Compound & Symmetry & System & Theory & Result \\
\hline
tetragonal Zr$_2$Pd$_3$Zn & P4mm, no. 99 & - & ML-r2SCAN meta-GGA & bulk modulus 153 GPa \\
Sr3CrO6 & Cmc21 & Sr and Cr on each other's sites, charge: 0 & ML-r2SCAN meta-GGA & energy to exchange two nearby atoms 4.71 eV \\